These calculated values have been blurred a little, so none is exact

When a defect pair of magnesium-site gallium and magnesium-site titanium in rock salt MgO is calculated with approximate HSE, the pairing energy (Ga_Mg^{+} + Ti_Mg^{2+} ⇌ (Ga_Mg-Ti_Mg)^{3+}, positive if bound) is -0.85 eV.

We ran approximate HSE on iron hopping between interstitial positions in monoclinic InGaZnO4 (P2/m) (ordered crystalline, q = +3, unpaired electrons: 5) and found that its [0 1 0] migration barrier is 1.1 eV.